Compound, Symmetry, System, Method, Remark, Result
I-42d AgGaS2(101) covered by P4_2/mnm ZnF2(100), -, -, ML-r2SCAN+rVV10 with HSE06 band edges, -, hole barrier from ZnF2 into AgGaS2 -3.7 eV
RhMn7, #225, -, "ML-r2SCAN, quasi-harmonic to first order", -, direction-averaged linear expansion coefficient αL(300 K) computed with the r2SCAN functional 14 10⁻⁶/K
YNi3AlB (10-10), #191, -, ML-r2SCAN, -, work function φ 3.8 eV
ML ZrSe2 supported on CoSi2(110), -, -, ML-r2SCAN+rVV10, -, energy per unit area to separate the interface into unrelaxed slabs 0.8 J/m2
Sr2Ti6Ge2BAu2, #156, -, ML-r2SCAN, -, estimated E_gap 0.0 eV
Ce(001) on Sr2TiO4(001) (K2NiF4 structure), -, -, ML-r2SCAN+rVV10, this method failed a lab check, ideal work of separation (W_sep) 1.3 J/m2
Ca5Ag3 in contact with AlAs(001), -, -, ML-r2SCAN with HSE06 band edges, this method failed a lab check, electron Schottky barrier 0.4 eV
ML PbI2 supported on graphite, -, -, ML-r2SCAN+rVV10, -, energy per unit area to separate the interface into unrelaxed slabs 0.2 J/m2
Pd2Au5B (130), #55, -, ML-r2SCAN, -, work function φ 5.1 eV
monolayer antimonene on Cu(100), -, -, ML-r2SCAN+rVV10 with HSE06 band edges, this method failed a lab check, electron Schottky barrier 0.7 eV
AgIrSi (100), #216, -, ML-r2SCAN, -, specific surface energy 1.1 J/m2
amorphous SiO2–HfO2 dielectric stack incorporating a layer of In–Sc–O with cation fractions of 50% In and 50% Sc, -, -, ML-r2SCAN, a learned potential made the glass; this method failed a lab check; the HfO2 is largely crystalline, Vt shift -0.12 V
Sn(100) on MgSiN2(100) (β-NaFeO2 structure), -, -, ML-r2SCAN+rVV10, this method failed a lab check, ideal work of separation (W_sep) 1.2 J/m2
Fr2PrCl5, #1, temp. 300 K, ML-r2SCAN+rVV10, -, monoisotopic lattice thermal conductivity 0.4 W/(m K)
Ca3Pd7Sb2, #10, -, ML-HSE06, -, estimated E_gap 0.0 eV
NdAlO3 (112), #140, from the bulk band edges, ML-r2SCAN, 4f levels left out, valence band maximum below the vacuum level 6.9 eV